# Values estimated by a neural network for real and hypothetical materials (not simulated directly)

triclinic Rb7TlGe7SiTe12 (P1, No. 1), V_Si[0] defect, Si-rich by ML-r²SCAN -> defect formation energy 1.07 eV
monolayer WS2/NiSi2 (110) interface by ML-r²SCAN+rVV10 with HSE06 band edges (remark: this method failed a lab check) -> electron injection barrier 1.01 eV
rhombohedral ScGaO3 (R3c, No. 161), Cl_O defect, in the growth that favours it most by ML-r²SCAN with HSE06 band edges (remark: further charges may be stable) -> formation energy for EF in the middle of the band gap 1.96 eV
monoclinic LaTa3O9 (C2/m, No. 12), Cu_La defect by ML-HSE06 (remark: further charges may be stable) -> trap level Et − Ev (+/0) 0.09 eV